{"compound": "LuZrGdO5", "space_group": "P-1, No. 2", "method": "ML-r2SCAN", "remark": "without LO-TO splitting", "highest zone-center phonon [cm⁻¹]": 731}
{"compound": "CaBeSi2Sn2O10", "space_group": "P21/m, No. 11", "method": "ML-r2SCAN", "remark": "without LO-TO splitting", "highest zone-center phonon [cm⁻¹]": 1073}
{"compound": "SrSbSi", "space_group": "P-31m, No. 162", "method": "ML-r2SCAN", "remark": "without LO-TO splitting", "highest zone-center phonon [cm⁻¹]": 411}
{"compound": "ordered In1.75Ga0.25O3", "space_group": "Cc, No. 9", "method": "ML-r2SCAN", "remark": "without LO-TO splitting", "highest zone-center phonon [cm⁻¹]": 651}
{"compound": "Sr3PI3", "space_group": "I4132", "method": "ML-r2SCAN+rVV10", "remark": "without LO-TO splitting", "highest zone-center phonon [cm⁻¹]": 248}
{"compound": "A15 V3Rh", "method": "ML-r2SCAN", "remark": "without LO-TO splitting", "highest zone-center phonon [cm⁻¹]": 342}
{"compound": "MgZrSe3", "space_group": "C2/m", "method": "ML-HSEsol", "remark": "without LO-TO splitting", "highest zone-center phonon [cm⁻¹]": 289}
{"compound": "Cu2RhNbSe4", "space_group": "I-42m, No. 121", "method": "ML-r2SCAN", "remark": "without LO-TO splitting", "highest zone-center phonon [cm⁻¹]": 297}
{"compound": "Ba2YCrO6", "space_group": "P1, No. 1", "method": "ML-r2SCAN+U", "remark": "without LO-TO splitting", "highest zone-center phonon [cm⁻¹]": 768}
{"compound": "Co5(PO4)4", "space_group": "P-1, No. 2", "method": "ML-r2SCAN+U", "remark": "without LO-TO splitting", "highest zone-center phonon [cm⁻¹]": 1178}
{"compound": "BaAl2SiO6", "space_group": "Cc, No. 9", "method": "ML-r2SCAN", "remark": "without LO-TO splitting", "highest zone-center phonon [cm⁻¹]": 1064}
{"compound": "Ba3CeMgS6", "space_group": "R-3c, No. 167", "method": "ML-r2SCAN+rVV10", "remark": "without LO-TO splitting", "highest zone-center phonon [cm⁻¹]": 328}